Estimated by a model fitted to DFT

We ran ML-predicted HSE06 on F on N's site next to S on N's site in wurtzite GaN (remark: shallow levels aren't counted) and found that its E(+3/+1) − E_VBM is 1.94 eV.

When the La_Sr-Ni_i complex in tetragonal SrTiO3 is calculated with estimated HSE06, the neutral complex dissociation energy is -0.03 eV.

We ran surrogate HSE06 on potassium substituting for zinc paired with a Re_Zn substitution in InGaZnO4 (P2/m) (an ordered alloy) (remark: shallow levels aren't counted) and found that its transition level above valence band (+1/0) is 2.94 eV.

When In on Al's site next to Zn on La's site in rhombohedral LaAlO3 (R-3c) is calculated with estimated HSE06, the binding energy (positive if they attract) (In_Al(0) + Zn_La(+1) → In_Al–Zn_La(+1)) is 0.46 eV.